Estimated by a model fitted to DFT

{"compound": "MgO", "space_group": "Fm-3m", "system": "interstitial Cr atom in charge state 0, rock-salt", "method": "ML-predicted HSE06", "diffusion barrier [eV]": 0.61}
{"compound": "Ge", "system": "Ni in interstitial configuration in charge state +2, diamond-cubic", "method": "ML-predicted r2SCAN", "hopping barrier for long-range diffusion [eV]": 0.43}
{"compound": "SrTiO3", "space_group": "I4/mcm", "system": "F migration by the interstitial mechanism, tetragonal, charge +1", "method": "ML-predicted r2SCAN", "rate-limiting migration barrier [eV]": 1.84}
{"compound": "In0.5Ga0.5As, with In and Ga in alternate (001) planes (the real alloy is mostly random)", "system": "Si_As bound to a nearest-neighbour As vacancy in the -2 charge state", "method": "ML-estimated r2SCAN", "rate-limiting migration barrier [eV]": 2.4}